| Formula | Space group | Functional | Atomisation energy per atom [eV/atom] |
|---|---|---|---|
| SnCSi2 | I-42d | ML-r2SCAN+rVV10 | 4.91 |
| PdCrSe4 | P21/c, #14 | ML-r2SCAN | 3.46 |
| C14H6CoKN2O8 | I41/a, #88 | ML-r2SCAN+rVV10 | 5.52 |
| Os2CuPt | P4mm | ML-r2SCAN | 6.30 |